Estimates, from a fitted model

For each compound: ML-estimated volume per atom [Å³]; ML-estimated Debye temperature [K]; ML-estimated elastic modulus [GPa]; ML-estimated melting temperature T_m [kelvins]; ML-estimated formation enthalpy [eV/atom]
KCs₂GaBr₆ 36.4 130 16.3 790 -1.7
SrGe4 22.3 270 72 930 -0.30
NiHg₃(OCl₂)₂ 21.3 140 30.9 770 -0.8
IrP 14.25 340 245 1700 -0.60
LiS₂Cl 22.3 220 19.1 450 -0.9
CaTiNb₄N₄ 12.61 530 326 2400 -1.3
Ge₂Pd₃O₇ 12.15 370 111 1400 -1.3
Na₃NdAs₂S₈ 24.5 230 29.6 900 -1.0
Cs2VP1.84C0.16O8 16.85 300 55 1100 -2.6
Tb₆P₁₇Au₆ 19.28 290 118 1400 -0.76
Pt1.6Te0.4CuIn 17.08 200 107 1300 -0.35
Au₃Pb (Pm-3m, cubic) 19.20 130 51 940 -0.03
KBZnP₂O₁₁ 14.36 360 46.5 850 -1.9
CuSc₂O₄ 11.09 520 181 1900 -3.0
RbZn₃.₂Mn₀.₈B₃O₉ 13.08 380 76 1300 -2.3
Al2.32Ga1.68Sb3As 27.1 300 82 1100 -0.31
BaTa2Bi2S9 24.0 220 57 1300 -1.0
BH₃SeSO₇ (P4₃, tetragonal) 10.56 350 44.6 590 -1.4
K₀.₉₈Rb₀.₀₂MnP 23.2 290 52 1300 -0.63
ZnBaTiCl₂O₃ 17.74 290 66 1200 -2.7
ZnSbC₂N₃F₅ (Imma, orthorhombic) 14.92 250 31.0 600 -1.2
Ba₂CeFO₉Si₃ (P2₁/m, monoclinic) 14.64 420 119 1800 -3.5
CuAsH6NO5 9.59 350 37.6 570 -0.9
Ba₂Ni₃Br₁₀ 28.5 150 25.7 980 -1.4